| Crystal | Functional | Remark | per-atom formation energy [eV per atom] |
|---|---|---|---|
| amorphous Ta₀.₄₉Sb₀.₁₉As₀.₁₆Ge₀.₁₆ | ML-r2SCAN+rVV10 | a learned potential made the glass | -0.1 |
| amorphous Y₀.₅₉Al₀.₃₆Hf₀.₀₅Ox | ML-r2SCAN+rVV10 | a learned potential made the glass | -3.6 |
| amorphous As₀.₆₃S₀.₁₈Si₀.₁₂Ge₀.₀₇ | ML-r2SCAN+rVV10 | a learned potential made the glass | -0.1 |
| amorphous aluminum hafnium silicon oxynitride (Al₀.₅₅Hf₀.₂₆Si₀.₁₉O₀.₇₂₃N₀.₆₆₈) | ML-r2SCAN+rVV10 | a learned potential made the glass | -2.3 |
| amorphous Sn78Ag11In11 oxide | ML-r2SCAN+rVV10 | a learned potential made the glass | -1.7 |
| amorphous Zr₀.₉₇H₀.₀₃ (ρ = 2.312 g/cm³) | ML-r2SCAN+rVV10 | a learned potential made the glass | 0.2 |
| amorphous S₀.₅₁Si₀.₂₈Ga₀.₂₁ | ML-r2SCAN+rVV10 | a learned potential made the glass | -0.5 |
| amorphous C₀.₆₅B₀.₃₅ (ρ = 2.901 g/cm³) | ML-r2SCAN+rVV10 | a learned potential made the glass | 0.5 |
| amorphous SiZrTiOx (Si:Zr:Ti = 56:32:12) | ML-r2SCAN+rVV10 | a learned potential made the glass | -3.2 |
| amorphous Ge₀.₄₂Fe₀.₃₈Te₀.₂ | ML-r2SCAN+rVV10 | a learned potential made the glass | 0.2 |
| amorphous Si₀.₇₂La₀.₁₅Al₀.₁₃Ox | ML-r2SCAN+rVV10 | a learned potential made the glass | -3.1 |
| amorphous Se₀.₅₃Te₀.₂₇As₀.₁₃Ge₀.₀₇ | ML-r2SCAN+rVV10 | a learned potential made the glass | 0.0 |